Surrogate-model predictions

estimated HSE06 predicts that a complex of substitutional Lu on the Zr sublattice and an extra, interstitial K atom in HfZrO4 in Pc (an ordered alloy) (remark: shallow levels aren't counted) has a position of the 0/-2 level above the VBM of 5.42 eV.
ML-predicted HSE06 gives a Ge_Al substitution beside B in place of one Al atom in theta-Al2O3 (remark: shallow levels aren't counted) a +1/-1 ionization level above the VBM of 5 eV.
surrogate HSE06 gives the first-neighbour pair formed by one Ge atom in place of a host Al atom and Ge on the Al sublattice in rhombohedral perovskite LaAlO3 (remark: shallow levels aren't counted) a transition level above valence band (+2/+1) of 4.87 eV.
ML-predicted HSE06 gives a nearest-neighbor pair of an extra, interstitial copper atom and yttrium substituting for gallium in monoclinic Ga2O3 (remark: shallow levels aren't counted) a +2/+1 ionization level above the VBM of 1.84 eV.
ML-predicted HSE06 predicts that the Ge_Si-O_C complex in 3C-SiC in F-43m (remark: shallow levels aren't counted) has a +2/+1 ionization level above the VBM of 1.73 eV.
ML-estimated HSE06 predicts that the Re_Hf-Cr_i complex in monoclinic HfO2 (remark: shallow levels aren't counted) has a transition level above valence band (+4/+3) of 1.93 eV.
estimated HSE06 gives the 1NN complex of As substituting for Si with the Sb_Si substitutional defect in α-quartz SiO2 (remark: shallow levels aren't counted) a transition level above valence band (0/-2) of 5.68 eV.
ML-predicted HSE06 predicts that the In_Ga-V_Ga pair in α-GaN (remark: shallow levels aren't counted) has a transition level for 0/-1 relative to the VBM of 1.39 eV.
surrogate HSE06 gives Zr on Hf's site next to Zr on Hf's site in HfSiO4 in I41/amd (remark: shallow levels aren't counted) a position of the -1/-2 level above the VBM of 6.35 eV.
ML-estimated HSE06 predicts that the N_O substitutional defect with N on the O sublattice as its nearest neighbour in α-SnO in P4/nmm (remark: shallow levels aren't counted) has a position of the -1/-2 level above the VBM of 0.41 eV.
ML-predicted HSE06 predicts that a complex of Cl substituting for S and an extra, interstitial Cu atom in 2H-WS2 (remark: shallow levels aren't counted) has a transition level above valence band (+2/+1) of 0.6 eV.
ML-estimated DFT-HSE06 gives the complex formed by antisite As on the Ga sublattice and vanadium in an interstitial position in zinc-blende gallium arsenide (remark: shallow levels aren't counted) an ε(+/0) − Ev of 1.12 eV.
surrogate HSE06 predicts that S on O's site next to Zn on Zr's site in monoclinic ZrO2 (remark: shallow levels aren't counted) has a +2/0 level relative to the VBM of 2.15 eV.
ML-predicted HSE06 gives Pt on Si's site next to interstitial vanadium (V, which isn't a vacancy) in diamond cubic Si in Fd-3m (remark: shallow levels aren't counted) a (0/+1) level relative to the valence band maximum of 0.62 eV.
ML-estimated HSE06 predicts that a nearest-neighbor pair of substitutional Te on the O sublattice and C at an O site in hexagonal La2O3 in P-3m1 (remark: shallow levels aren't counted) has a E(+6/+4) − E_VBM of 2.6 eV.
ML-HSE06 gives the Ba_Al-O_N complex in wurtzite AlN (remark: shallow levels aren't counted) a +1/0 thermodynamic level (from VBM) of 1 eV.